ML estimates for known or invented materials (not simulated directly)

Gd3GaO6 in R-3 by ML-PBEsol (remark: without LO-TO splitting) -> top zone-centre optical mode 602 1/cm
Mg3Ge2 in P-3m1 by ML-r²SCAN+rVV10 (remark: without LO-TO splitting) -> top zone-centre optical mode 275 1/cm
NaYRuH6 in F-43m by ML-r2SCAN (remark: without LO-TO splitting) -> top zone-centre optical mode 1889 1/cm
HfV2N3 in P2/c by ML-r2SCAN (remark: without LO-TO splitting) -> top zone-centre optical mode 649 1/cm